ML-r²SCAN+rVV10 predicts that tetragonal NaTl(SeH)$_2$ in I4/m has a m$_e$* of 0.30 mₑ.
ML-r2SCAN gives ThAl2C2N6 in R-3m a m$_e$* of 1.35 mₑ.
ML-r²SCAN+rVV10 predicts that Fr2NpBr5F in I4mm has a m$_e$* of 20.4 mₑ.
ML-r²SCAN+rVV10 gives K2CaMgBi2 in P3221 a m$_e$* of 0.126 mₑ.
ML-r²SCAN+rVV10 predicts that monoclinic potassium gold zinc sulfide (KAuZnS$_3$) in P2$_1$ has a m$_e$* of 0.78 mₑ.
ML-HSE06 + spin-orbit coupling predicts that tetragonal rubidium cadmium indium sulfide (RbCd$_2$InS$_4$) in I$\bar{4}$2m has a m$_e$* of 0.245 mₑ.
ML-HSE06 with spin-orbit coupling where it matters, over all directions predicts that tetragonal Ca$_2$Zn$_3$CdSn$_6$P$_{12}$ in I$\bar{4}$ (carriers: electrons) has a m$_e$* of 0.157 mₑ.
ML-r²SCAN+rVV10 gives monoclinic zinc zirconium fluoride (ZnZrF$_6$) in C2/m a m$_e$* of 2.19 mₑ.